Values estimated by a neural network for materials that may not exist (not simulated directly)

[ML-DFT (r2SCAN)] Sr3TeO6 (space group P21/c): elastic constant (C11) = 182 GPa